Machine-learning estimates, not calculations

Cu6Sn5(100) on top of LiTa3O8(110) / ML-estimated r²SCAN+rVV10 (remark: this method failed a lab check: work of separation) / ideal work of separation (W_sep): 0.7 J/m²
Al(001)/YVO4(110) / ML-estimated r²SCAN+rVV10 (remark: this method failed a lab check: a work of adhesion's change between two substrates) / separation work: 0.91 J/m²
FePt(101) on top of B13C2(01-15) / ML-estimated r²SCAN+rVV10 / ideal work of separation (W_sep): 3.53 J/m²
CuInSe2(110) on top of RbCl(110) / ML-estimated r²SCAN+rVV10 / ideal work of separation (W_sep): 0.32 J/m²
TiTc(110) on top of Cu2CdSiSe4(010) / ML-estimated r²SCAN+rVV10 (remark: this method failed a lab check: work of separation) / ideal work of separation (W_sep): 2.08 J/m²
RhSi(110) on top of MgSe2(110) / ML-estimated r²SCAN+rVV10 (remark: this method failed a lab check: work of separation) / ideal work of separation (W_sep): 1.35 J/m²
Co2AlSi2(01-11) on top of Pt3Ge(101) / ML-estimated r²SCAN+rVV10 / ideal work of separation (W_sep): 3.31 J/m²
VTc(111) on top of V(110) / ML-estimated r²SCAN+rVV10 / ideal work of separation (W_sep): 5.17 J/m²
P-3m1 SrMg2As2(10-11) on I-4m2 KGa3(112) / ML-estimated r²SCAN+rVV10 / ideal work of separation (W_sep): 0.77 J/m²
Au(100) on top of Y3GaO6(110) / ML-estimated r²SCAN+rVV10 (remark: this method failed a lab check: work of separation) / ideal work of separation (W_sep): 0.9 J/m²
YGa2(10-11) on top of MnO2(110) / ML-estimated r²SCAN+rVV10 (remark: this method failed a lab check: work of separation) / ideal work of separation (W_sep): 2.54 J/m²
TiSi(210) on top of SiO2(001) [I-42d] / ML-estimated r²SCAN+rVV10 (remark: this method failed a lab check: work of separation) / ideal work of separation (W_sep): 2.03 J/m²
Ta2Te3(20-1) on top of LiCl(100) / ML-estimated r²SCAN+rVV10 (remark: this method failed a lab check: work of separation) / ideal work of separation (W_sep): 0.2 J/m²
Tc(0001) on top of Nb3Sn(111) / ML-estimated r²SCAN+rVV10 / ideal work of separation (W_sep): 4.24 J/m²
Sc(0001) on LiCl(001) (rock salt structure) / ML-estimated r²SCAN+rVV10 (remark: this method failed a lab check: a work of adhesion's change between two substrates) / separation work: 0.58 J/m²
Li(110) on top of Ba3In2O6(001) / ML-estimated r²SCAN+rVV10 (remark: this method failed a lab check: work of separation) / ideal work of separation (W_sep): 1.06 J/m²
P213 RhSi(110) on I41/amd YSi2(001) / ML-estimated r²SCAN+rVV10 / ideal work of separation (W_sep): 2.34 J/m²
HfSi(001) on top of DyCl3(021) / ML-estimated r²SCAN+rVV10 (remark: this method failed a lab check: work of separation) / ideal work of separation (W_sep): 0.74 J/m²
SrCaGe(001) on top of Y2SiO5(11-1) / ML-estimated r²SCAN+rVV10 / ideal work of separation (W_sep): 1.16 J/m²
Fm-3m HfO2(111) on F-43m BN(110) / ML-estimated r²SCAN+rVV10 / ideal work of separation (W_sep): 1.35 J/m²
ScTe(10-10) on top of Ge2As2Te5(0001) / ML-estimated r²SCAN+rVV10 (remark: this method failed a lab check: work of separation) / ideal work of separation (W_sep): 0.36 J/m²
Im-3m Na(110) on I4/mmm WSi2(110) / ML-estimated r²SCAN+rVV10 / ideal work of separation (W_sep): 1.45 J/m²
HoTl(111) on top of HfSe2(0001) / ML-estimated r²SCAN+rVV10 (remark: this method failed a lab check: work of separation) / ideal work of separation (W_sep): 1.23 J/m²
NbGa3(112) on top of YIr2(110) / ML-estimated r²SCAN+rVV10 / ideal work of separation (W_sep): 3.6 J/m²